Estimated by a model fitted to DFT

Compound & Method & Remark & Ideal work of separation [J m⁻²] \\
\hline
Cmcm Zr3AlN(001) on Fm-3m Ir(110) & estimated r2SCAN+rVV10 & - & 5.49 \\
Ta(110)/SnO2(101) & estimated r2SCAN+rVV10 & this method failed a lab check: a work of adhesion's change between two substrates & 5.03 \\
P6_3/mmc Ti2AlC(0001) on Pm-3m ScPd3(100) & estimated r2SCAN+rVV10 & - & 4.6 \\
P2_1/c XeF4(10-2) on Pnma La2TiO5(001) & estimated r2SCAN+rVV10 & - & 1.46 \\
P-3m1 Ag2F(10-10) on I4/mcm TiSb2(101) & estimated r2SCAN+rVV10 & - & 1.69 \\
Pmn21 WTe2(001) on Fm-3m HfC(100) & estimated r2SCAN+rVV10 & - & 0.57 \\
Pm-3m TmTl(110) on R-3m MgAl2Se4(0001) & estimated r2SCAN+rVV10 & this method failed a lab check: work of separation & 0.73 \\
P4/mmm TiAlN2(001) [rock salt (100)] on P4/nmm PrSF(001) & estimated r2SCAN+rVV10 & this method failed a lab check: work of separation & 1.33 \\
P6/mmm LaCu2(0001) on P63/mmc Os(10-10) & estimated r2SCAN+rVV10 & - & 3.86 \\
Pnma LaGaO3(100) on Fm-3m Li2S(110) & estimated r2SCAN+rVV10 & - & 1.51 \\
Fm-3m Au(100) on R-3m As(0001) & estimated r2SCAN+rVV10 & - & 1.2 \\
R-3c Fe2O3(01-12) on Fm-3m Ar(110) & estimated r2SCAN+rVV10 & - & 0.22 \\
Fddd TiGe2(010) on I4/mcm V5Si3(110) & estimated r2SCAN+rVV10 & - & 3.52 \\
I4/mmm WSi2(110) on Pm-3m PaIr3(110) & estimated r2SCAN+rVV10 & - & 5.09 \\
V(110)/SrMoO3(110) & estimated r2SCAN+rVV10 & this method has passed no lab check, and failed one on pairs that react & 3.46 \\
R-3c Ti2O3(01-12) on Fm-3m LaMg3(110) & estimated r2SCAN+rVV10 & - & 1.67 \\
Zr(0001)/MgCO3(10−14) & estimated r2SCAN+rVV10 & this method failed a lab check: a work of adhesion's change between two substrates & 0.91 \\
I4/mmm Li2CN2(101) on I4/mmm Ca4Sb2O(001) & estimated r2SCAN+rVV10 & - & 0.6 \\
Fm-3m GeTe(110) on I-42d MgSiAs2(100) & estimated r2SCAN+rVV10 & - & 0.57 \\
Fm-3m ZrO2(110) on R-3m B(11-20) & estimated r2SCAN+rVV10 & - & 2.66 \\
Pt(111) on ZrN(110) (rock salt structure) & estimated r2SCAN+rVV10 & this method has passed no lab check, and failed one on pairs that react & 3.96 \\
Al(001)/LaGaO3(100) & estimated r2SCAN+rVV10 & this method failed a lab check: a work of adhesion's change between two substrates & 1.57 \\
Ga(010) on RuSi(110) (caesium chloride structure) & estimated r2SCAN+rVV10 & this method has passed no lab check, and failed one on pairs that react & 2.4 \\
Fddd TiGe2(010) on Fm-3m Au(111) & estimated r2SCAN+rVV10 & - & 2.38 \\